Neural-network predictions (not first-principles results).

CaGaPO [C2/c], at 300 K by ML-r²SCAN => isotopically pure lattice thermal conductivity 6 W/(m K)
AgYCs2F6 [#225] by ML-r²SCAN => mean electron mass 0.5 m_e
Ti16CdCa7O40 [#42] by ML-r²SCAN (remark: without LO-TO splitting) => top optical phonon 846 cm-1
Ag2Sr3O7 [#139] by ML-r²SCAN => shear modulus 52 GPa